Estimates from a network trained on simulations for possibly hypothetical materials (not calculations).

Within ML-hybrid DFT (HSE06), orthorhombic Pb2CoCl6 [#64] is found to have an estimated bandgap of 3.65 eV.
Within ML-r2SCAN+rVV10 with HSE06 band edges, monolayer MoSi2N4 on Nb(110) (remark: this method failed a lab check) is found to have an electron Schottky barrier of 0.06 eV.